Surrogate-model predictions

Fd-3m HfMo2(100) on P4/nmm WO3(001) was studied in ML-r2SCAN+rVV10 (remark: this method failed a lab check: work of separation), where its work of separation per unit area equals 3.43 J/m².
Ta<sub>3</sub>B<sub>2</sub>(110) (P4/mbm) on Nb<sub>3</sub>Pt(110) (Pm-3n) was studied in ML-r2SCAN+rVV10, where its work of separation per unit area equals 5.38 J/m².